Q: What does ML-r2SCAN give for BaLaAs2 (P6_3/mmc, No. 194)?
A: The bulk modulus B is 49 GPa.

Task: estimate the ML-r2SCANh result for Sr2Mg2Sn5O14 (P-3m1, No. 164).
Answer: high-frequency dielectric constant ε∞ 3.3

Q: What does ML-r2SCAN give for LiSr2BiSe (P2_1/c, No. 14)?
A: The orientation-averaged linear expansion coefficient α(300 K) is 17 ppm/K.

Task: estimate the ML-HSE06 result for a F dopant on a Se site in Ag2BeGeSe4 (I-4, No. 82) (remark: further charges may be stable).
Answer: (1+/0) defect level above the top of the valence band 0.6 eV

Q: What does ML-r2SCAN+U give for ZnK2AsO6 (P1, No. 1) (remark: without LO-TO splitting)?
A: The highest Γ-point phonon frequency is 963 cm-1.

Task: estimate the ML-r2SCAN result for Ba18Al2Ga2Ag11Bi3 (I4mm, No. 107).
Answer: predicted energy band gap 0.0 eV

Q: What does ML-r2SCAN give for YZr3C4 (P63/mmc)?
A: The elastic shear modulus is 139 GPa.

Task: estimate the ML-r2SCAN result for glassy Co66Cr24Nb10 (remark: a learned potential made the glass).
Answer: formation energy per atom (E_form) 0.2 eV/atom

Task: estimate the ML-r2SCAN+rVV10 with HSE06 band edges result for monolayer MoTe2/Al(100) (remark: this method failed a lab check).
Answer: φBn 0.6 eV

Q: What does ML-HSE06 give for K2Ge2Se3 (C2/m, No. 12)?
A: The predicted energy band gap is 1.4 eV.

Q: What does ML-r2SCAN give for Fe4Ge (I4/m, No. 87)?
A: The plasma frequency ωp is 5.7 eV.

Task: estimate the ML-r2SCAN result for MgSi2Ge2 (I4/mmm, No. 139).
Answer: electrical resistivity at 300 K 26 micro-ohm cm